formula	space group	method	result
Cu2Si	No. 8	ML-DFT (r2SCAN)	plasma frequency 5.7 eV
Te3RhIn3	C2/m	ML-DFT (r2SCAN)	plasma frequency 2.1 eV
Ca8Rh3Ag2	No. 139	ML-DFT (r2SCAN)	plasma frequency 2.7 eV
Mg2Pd8Sb	No. 12	ML-DFT (r2SCAN)	plasma frequency 4.3 eV
Sc4BiSiC2	No. 187	ML-DFT (r2SCAN)	plasma frequency 4.5 eV
SrAg4Bi	F-43m	ML-DFT (r2SCAN)	plasma frequency 3.9 eV
La2Ga3Ge	No. 69	ML-DFT (r2SCAN)	plasma frequency 3.3 eV
Mg2ZrSiPd2	No. 12	ML-DFT (r2SCAN)	plasma frequency 3.5 eV
Ce7GaGeSe	No. 156	ML-r2SCAN, from the Fermi surface	mean plasma frequency 1.4 eV
Pd2TiIn	No. 139	ML-DFT (r2SCAN)	plasma frequency 3.0 eV
LaIrGa2	P4/nmm	ML-r2SCAN+rVV10	plasma frequency 4.3 eV
Ag4Zn	No. 198	ML-DFT (r2SCAN)	plasma frequency 5.3 eV
BaSr2Ti3Zn2Ir	No. 63	ML-DFT (r2SCAN)	plasma frequency 1.8 eV
Sc4ZrRu5	No. 123	ML-DFT (r2SCAN)	plasma frequency 6.5 eV
Ca3Al2Si4	No. 12	ML-DFT (r2SCAN)	plasma frequency 1.8 eV
MoCo2Zn2	No. 65	ML-DFT (r2SCAN)	plasma frequency 4.6 eV